{"compound": "Rb2Mo(IO3)6", "space_group": "R-3", "system": "neutral O vacancy, O-rich", "method": "ML-DFT-r2SCAN", "E_f [eV]": 1.2}
{"compound": "Cl6LiSc2V", "space_group": "C2/m, no. 12", "method": "ML-r2SCAN+U+rVV10", "electron effective mass [m_e]": 5}
{"compound": "RhW electrode on a-HfO2, interfacial oxygen 7 nm⁻²", "method": "ML-DFT-r2SCAN", "remark": "a learned potential made the glass; this method failed a lab check", "effective workfunction Φ_eff [eV]": 5.2}
{"compound": "(1 0 0)-oriented AsAuMg2 surface", "space_group": "Amm2, no. 38", "method": "ML-DFT-r2SCAN", "E_vac − E_F [eV]": 4.0}
{"compound": "Ca4P4Zr", "space_group": "P-1, no. 2", "system": "neutral vacant P site (VP), P-rich limit", "method": "ML-DFT-r2SCAN", "E_f [eV]": 3.6}
{"compound": "glassy (Al2O3)0.575(SiO2)0.236(CaO)0.189", "method": "ML-r2SCAN+rVV10", "remark": "a learned potential made the glass", "E [GPa]": 120}
{"compound": "Bi12FeO20", "space_group": "I23, no. 197", "method": "ML-r2SCAN+U", "remark": "without LO-TO splitting", "ω_max(Γ) [cm⁻¹]": 659}
{"compound": "interface of β-Al0.75Ga1.25O3 with β-Al1.5In0.5O3, strained to β-Ga2O3 (001)", "method": "an ML model of a dielectric-dependent hybrid + spin-orbit coupling", "remark": "this method failed a lab check", "E_v(first layer) - E_v(second layer) [eV]": 0.2}